Neural-network predictions for materials that may not exist (not simulated directly).

C20H8Cl2N4O4 (P21/c)
functional: ML-r2SCAN+rVV10
CBM effective mass: 5 m_0

TlGa4Br5 (I4/m)
functional: ML-r2SCAN+rVV10
CBM effective mass: 0.3 m_0

TlMgF5 (C2/c)
functional: ML-r2SCAN meta-GGA
CBM effective mass: 0.7 m_0

Cs3LiIrO4 (C2/c)
functional: ML-r2SCAN meta-GGA
CBM effective mass: 19 m_0

Mn2Sc2S5 (R3m)
functional: ML-r2SCAN+rVV10
CBM effective mass: 1.1 m_0

K2TlTiBr6 (P-1)
functional: ML-r2SCAN+U+rVV10
CBM effective mass: 4 m_0

C11H18O3S2 (C2)
functional: ML-r2SCAN+rVV10
CBM effective mass: 6 m_0

Ac3Nb2Rh3F27 (P21)
functional: ML-r2SCAN meta-GGA
CBM effective mass: 32 m_0

Lu6ZnSi8O26 (P21/c)
functional: ML-r2SCAN meta-GGA
CBM effective mass: 0.5 m_0

barium tetrachloroaluminate (P2/c)
functional: ML-r2SCAN+rVV10
CBM effective mass: 0.5 m_0

YHBr2 (R3m)
functional: ML-r2SCAN+rVV10
CBM effective mass: 1.3 m_0

CaNiGeF6 (P1)
functional: ML-r2SCAN+U
CBM effective mass: 14 m_0